Surrogate-model predictions

When the Na_Hf-Y_Hf pair in monoclinic HfO2 is calculated with surrogate HSE06 (remark: shallow levels aren't counted), the transition level below conduction band (-1/-2) is 4.52 eV.

When Zr in place of one Si atom beside Ge in place of one Si atom in β-Si3N4 (P63/m) is calculated with ML-estimated HSE06 (remark: shallow levels aren't counted), the ε(0/-2) measured down from the conduction band edge is 1.39 eV.

We ran estimated HSE06 on C on O's site next to a vacancy of Ge in rutile GeO2 (P42/mnm) (remark: shallow levels aren't counted) and found that its transition level below conduction band (+4/+2) is 2.72 eV.